Approximate values from a learned model for materials that may not exist (not simulated directly)

With ML-r2SCAN shifted to the HSE06 gap with spin–orbit coupling, we obtain for Ba3Y2O5I2 [I4/mmm, no. 139] a n(E ⊥ c) at 589 nm of 2.02.

With ML-r2SCAN+U shifted to the HSE06 gap, we obtain for CaZnVCl6 [P-31c, no. 163] a n(E ⊥ c) at 589 nm of 1.81.

With ML-r2SCAN+rVV10 shifted to the HSE06 gap, we obtain for FrNaCdSe2 [I-4m2, no. 119] a n(E ⊥ c) at 589 nm of 2.43.

With ML-r2SCAN shifted to the HSE06 gap, we obtain for RaSrSnO4 [I4mm, no. 107] a n(E ⊥ c) at 589 nm of 1.94.

With ML-r2SCAN shifted to the HSE06 gap, we obtain for RbTlCeH6 [P42nm, no. 102] a n(E ⊥ c) at 589 nm of 2.28.

Calculations on Ba5Y8Co4O21 [I4/m, no. 87] with ML-r2SCAN+U shifted to the HSE06 gap yield a n(E ⊥ c) at 589 nm of 2.04.

Calculations on Tl3AgSn2F8 [P-3m1, no. 164] with ML-r2SCAN shifted to the HSE06 gap yield a n(E ⊥ c) at 589 nm of 1.94.

Calculations on CaTi3CdSiO10 [P-3, no. 147] with ML-r2SCAN shifted to the HSE06 gap yield a n(E ⊥ c) at 589 nm of 2.12.

With ML-r2SCAN+rVV10 shifted to the HSE06 gap, we obtain for KAuBr2Cl [I4/mmm] a n(E ⊥ c) at 589 nm of 1.160.

Calculations on MgHgSi2As4 [I-4] with ML-r2SCAN shifted to the HSE06 gap yield a n(E ⊥ c) at 589 nm of 4.05.

With ML-r2SCAN+rVV10 shifted to the HSE06 gap, we obtain for CAsO2NF2 [I-4, no. 82] a n(E ⊥ c) at 589 nm of 1.63.

Calculations on BiGeSbO6 [R3] with ML-r2SCAN shifted to the HSE06 gap yield a n(E ⊥ c) at 589 nm of 2.14.

Calculations on Ta3TeI4Au3 [P3m1, no. 156] with ML-r2SCAN+rVV10 shifted to the HSE06 gap yield a n(E ⊥ c) at 589 nm of 3.69.

Calculations on W(PS4)2 [P-3m1, no. 164] with ML-r2SCAN+rVV10 shifted to the HSE06 gap yield a n(E ⊥ c) at 589 nm of 3.07.

With ML-r2SCAN+rVV10 shifted to the HSE06 gap, we obtain for Cs7Rb2Lu7Ge7S23 [P4mm] a n(E ⊥ c) at 589 nm of 2.58.

Calculations on BaGaPO [P63mc, no. 186] with ML-r2SCAN shifted to the HSE06 gap yield a n(E ⊥ c) at 589 nm of 3.05.

With ML-r2SCAN shifted to the HSE06 gap, we obtain for Ca4Ta2O9 [P63/m, no. 176] a n(E ⊥ c) at 589 nm of 1.92.

With ML-r2SCAN+U shifted to the HSE06 gap, we obtain for AgMo2O7 [P-421m] a n(E ⊥ c) at 589 nm of 2.49.

With ML-r2SCAN+rVV10 shifted to the HSE06 gap, we obtain for TlNpS2 [R-3m, no. 166] a n(E ⊥ c) at 589 nm of 3.30.

With ML-r2SCAN+rVV10 shifted to the HSE06 gap, we obtain for Cs2SnGeP2 [P3m1, no. 156] a n(E ⊥ c) at 589 nm of 3.65.

Calculations on RbNbBr3Cl3 [R3m] with ML-r2SCAN+rVV10 shifted to the HSE06 gap yield a n(E ⊥ c) at 589 nm of 2.37.

With ML-r2SCAN shifted to the HSE06 gap with spin–orbit coupling, we obtain for KLiZnSe2 [I-4m2, no. 119] a n(E ⊥ c) at 589 nm of 2.38.

With ML-r2SCAN+U shifted to the HSE06 gap, we obtain for Bi2CoAlO6 [R3, no. 146] a n(E ⊥ c) at 589 nm of 2.57.

Calculations on CsKSr2As2 [P4mm, no. 99] with ML-r2SCAN+rVV10 shifted to the HSE06 gap yield a n(E ⊥ c) at 589 nm of 2.83.

Calculations on Mg3CdSe4 [I-42m, no. 121] with ML-r2SCAN shifted to the HSE06 gap with spin–orbit coupling yield a n(E ⊥ c) at 589 nm of 2.33.

Calculations on Cs4Rb6Ba5Sn5O20 [I-42m, no. 121] with ML-r2SCAN+rVV10 shifted to the HSE06 gap yield a n(E ⊥ c) at 589 nm of 1.83.

Calculations on Pb3Mn2ZrO9 [P-3m1] with ML-r2SCAN+U shifted to the HSE06 gap yield a n(E ⊥ c) at 589 nm of 2.88.

With ML-r2SCAN shifted to the HSE06 gap, we obtain for YScO3 [R-3c] a n(E ⊥ c) at 589 nm of 2.04.

Calculations on K2TcBr5Cl [I4mm, no. 107] with ML-r2SCAN+rVV10 shifted to the HSE06 gap yield a n(E ⊥ c) at 589 nm of 2.20.

With ML-r2SCAN shifted to the HSE06 gap, we obtain for K2SiSe3O12 [R-3m, no. 166] a n(E ⊥ c) at 589 nm of 1.77.

Calculations on Sn3HgBr8 [R-3m, no. 166] with ML-r2SCAN+U+rVV10 shifted to the HSE06 gap yield a n(E ⊥ c) at 589 nm of 2.45.

Calculations on Rb3Sc3NpS8 [P-3m1, no. 164] with ML-r2SCAN+rVV10 shifted to the HSE06 gap yield a n(E ⊥ c) at 589 nm of 2.33.